Crystal & Symmetry & Theory & Result \\
\hline
Ba6Zn2Sn & Immm, No. 71 & ML-DFT (r2SCAN) & estimated bandgap energy 0.00 eV \\
HfNi(221) & Pm-3m, No. 221 & ML-DFT (r2SCAN) & E_ad of H using r²SCAN -0.88 eV \\
MnFeCu2Rh4 & Pmma, No. 51 & ML-DFT (r2SCAN) & plasma energy 3.85 eV \\
Ge2TeS & Pm, No. 6 & ML-r2SCAN+rVV10 & average linear thermal expansion coefficient at 300 K 13.3 10⁻⁶/K \\